Estimates from a network trained on simulations for known or invented materials (not calculations).

We ran ML-r²SCAN+rVV10 on amorphous Hf57Y29Al14 oxynitride with 50% N (remark: a learned potential made the glass) and found that its Young's modulus of elasticity is 141 GPa.

We ran ML-r²SCAN+rVV10 on a-Si0.5N0.26H0.24 (mass density 2.855 g cm⁻³) (remark: a learned potential made the glass) and found that its formation energy per atom is -0.28 eV per atom.

We ran ML-DFT (r2SCAN) on Mo5Si36Ti14Zr45 metallic glass (remark: a learned potential made the glass) and found that its density is 5.63 g/cm^3.

When amorphous Fe68B14Nb11Co7 is calculated with ML-DFT (r2SCAN) (remark: a learned potential made the glass), the formation energy per atom is 0.06 eV per atom.

We ran ML-hybrid DFT (HSE06) on C13SbN2H11Br2 (Cm, #8) and found that its estimated bandgap is 2.82 eV.

When BaLa2O6 (P-31m, #162) is calculated with ML-G0W0 with spin-orbit coupling, the estimated bandgap is 5.16 eV.

We ran ML-DFT (r2SCAN) on a-Ga0.87Al0.13OxNy (N/(N+O) = 0.36) (remark: a learned potential made the glass) and found that its formation energy per atom is -1.76 eV per atom.

We ran ML-r²SCAN+rVV10 on the La9InTe14(112) surface (P1, #1) and found that its ionisation energy is 4.61 eV.

We ran ML-HSE06 + SOC on the InxGa1−xAs (x = 0.6875)–InxAl1−xAs (x = 0.8125) heterointerface, pseudomorphic on InAs0.625P0.375(001) (remark: this method failed a lab check) and found that its electron barrier from the first layer into the second layer is 0.22 eV.

We ran ML-r²SCAN+rVV10 on K3Rb4In2Hg3I15 (C2/c, #15) and found that its estimated bandgap is 1.87 eV.

We ran ML-r²SCAN with HSE06 band edges on W on Mo's site in LaEuMoN4 (P2/m) (in the growth that favours it most) (remark: further charges may be stable) and found that its formation energy with the Fermi level at midgap is 0.34 eV.

We ran ML-r²SCAN+rVV10 with HSE06 band edges on AlN (11-20) (P6_3mc)/Gd3GaO6 (110) (Cmc2_1) (remark: 4f levels left out) and found that its hole barrier from the film into the substrate is 0.77 eV.

When ML MoSe2 supported on Nb (100) is calculated with ML-r²SCAN+rVV10, the unrelaxed work of separation W_sep is 2.24 J/m2.

When ScGe/InP (100) is calculated with ML-DFT (r2SCAN), the interfacial energy σ is -0.31 J/m2.

We ran ML-r²SCAN+rVV10 on Ba6As2PN (P2_1/c, #14) and found that its estimated bandgap is 0.99 eV.

When ScAlGe3O9 (P2_1, #4) is calculated with ML-r²SCANh, the high-frequency dielectric constant ε∞ is 3.46.

When the K2HgGeSe4(101) surface (I-42m, #121) (from the bulk band edges) is calculated with ML-r²SCAN+rVV10, the ionisation energy is 4.62 eV.

We ran ML-r²SCAN+rVV10 on a-Ge14S71Se5Te10 (remark: a learned potential made the glass) and found that its Young's modulus of elasticity is 12.3 GPa.

We ran ML-r²SCAN+rVV10 on a-Pb0.63Al0.37O1.185 (remark: a learned potential made the glass) and found that its density is 6.84 g/cm^3.

We ran ML-DFT (r2SCAN) on Ba3Ga2N4 (Pnna) and found that its lattice contribution to the thermal conductivity at room temperature (directional average, single isotope per element, r2SCAN + BTE) is 1.89 W/m·K.

When monolayer h-BN on NiTe2 is calculated with ML-r²SCAN+rVV10 with HSE06 band edges (remark: this method failed a lab check), the Ec − EF at the interface is 3.41 eV.

When Ac4Zn3Ga9Ni2 (P-3m1, #164) is calculated with ML-DFT (r2SCAN), the ΔEf is -0.50 eV per atom.

When Cs3TlSn2Cl8 (P-3m1) is calculated with ML-r²SCAN+U+rVV10, the CBM effective mass is 0.75 m_e.

When Y5Ti2CSe4 (P6/mmm, #191) is calculated with ML-DFT (r2SCAN), the plasma frequency is 2.00 eV.

We ran ML-r²SCAN+rVV10 on C4H10BrNO (P2_1/c, #14) and found that its CBM effective mass is 1.91 m_e.

We ran ML-r²SCAN with HSE06 band edges on a potassium vacancy in potassium selenate (P2_1/c, #14) (remark: further charges may be stable) and found that its (-1/0) level relative to the valence band maximum is 1.80 eV.

When the Ru host with S solute at T = 750 K is calculated with ML-DFT (r2SCAN), the Gibbs free energy of grain boundary segregation is -1.64 eV.

When MgAl2TiO6 (R3) is calculated with ML-hybrid DFT (HSE06), the estimated bandgap is 5.23 eV.

When a tellurium vacancy in Zn3BeTe4 (P-43m, #215) (at the allowed chemical potentials that minimize its formation energy) is calculated with ML-r²SCAN+rVV10 with HSE06 band edges (remark: further charges may be stable), the formation energy with the Fermi level at midgap is 2.56 eV.

We ran ML-DFT (r2SCAN) on the BaBiNb2O3P3(010) surface (Pmc2_1, #26) and found that its surface energy per unit area is 0.58 J/m2.

When the (010) surface of Ag8Mg4Sc3MoF28 (Pm) is calculated with ML-DFT (r2SCAN), the surface energy per unit area is 0.53 J/m2.

We ran ML-r²SCAN+rVV10 on a-Si0.48B0.32Sn0.2O1.84 (remark: a learned potential made the glass) and found that its density is 2.93 g/cm^3.